Estimated by a model fitted to DFT

Calculations on a film of Cr(100) on CuAlTe2(110) with surrogate r²SCAN+rVV10 (remark: this method failed a lab check: work of separation) yield a work of separation of 1.63 J m⁻². With surrogate r²SCAN+rVV10, we obtain for a film of hexagonal ZnS(0001)A on TlErS2(0001) a work of separation of 0.33 J m⁻².